ML-estimated lattice contribution to the thermal conductivity of CdSnN2 at 300 K: 68 W/(m K)
TaFe₂Al    ML-estimated lattice contribution to the thermal conductivity    26.1 W/(m K)
Hint: Co₀.₄₇Ni₀.₅₃Sb₃ has an ML-estimated κ_L of 2.8 W/(m K).